Crystal; Functional; Specific interface energy γ_i [J/m2]
CuGa2 on ZnTe(110); ML-r2SCAN; 0.71
H-terminated diamond (111) with a Ti3Au overlayer; ML-r2SCAN; 0.94
ZnSe (001) with a Ta overlayer; ML-r2SCAN; 0.49
CdS (0001) with a HfGa2 overlayer; ML-r2SCAN; -0.05
AlGaSb2 (001) with a NbIr overlayer; ML-r2SCAN; 0.78
AlAs (001) with a RuGa overlayer; ML-r2SCAN; 0.89
Si (110) with a Mo2N overlayer, with interfacial S; ML-r2SCAN; 0.70
ZnO (0001) with a CuS overlayer; ML-r2SCAN; 1.31
Lu5Si3 on Si(001), with segregated Y; ML-r2SCAN; 0.60
Co2Si on BAs(001); ML-r2SCAN; 1.56
ZnS (110) with an IrSi overlayer; ML-r2SCAN; 1.74
InAlAs2 (110) with a TiIr3 overlayer; ML-r2SCAN; 0.88
Au2Pb on ZnS(110); ML-r2SCAN; 0.59
Si (111) with a V2Ga5 overlayer, with interfacial Ge; ML-r2SCAN; 1.05
GaP (110) with a Ru2Si overlayer; ML-r2SCAN; 0.71
Ta3Sn on Si(001); ML-r2SCAN; 0.73
SiGe (110) with a ScNiSi overlayer; ML-r2SCAN; 0.78
Si (111) with a Sc5Si3 overlayer, with interfacial F; ML-r2SCAN; -0.95
Ge (110) with a Ti3Ga overlayer; ML-r2SCAN; 0.12
c-BN (110) with a ZrW2 overlayer; ML-r2SCAN; 3.32
Ga2AsSb (110) with a Pd2B overlayer; ML-r2SCAN; 0.20
Ni2In on ZnS(110); ML-r2SCAN; 0.52
VIr3 on 3C-SiC(110); ML-r2SCAN; 2.12
4H-SiC (000-1) with a WGe2 overlayer; ML-r2SCAN; 2.06
YRh on BAs(001); ML-r2SCAN; -0.16
NbGe2 on AlGaAs2(001); ML-r2SCAN; 1.20
ZnS (001) with a ScAg4 overlayer; ML-r2SCAN; -0.18
AlGaAs2 (110) with a VZn3 overlayer; ML-r2SCAN; 0.99
CdZnTe2 (001) with an Y3Si5 overlayer; ML-r2SCAN; -0.09
ZrGa2 on AlGaSb2(110); ML-r2SCAN; 0.97
InAs (110) with a ZrRh3 overlayer; ML-r2SCAN; 0.44
N-terminated diamond (111) with a TaPt3 overlayer; ML-r2SCAN; 5.07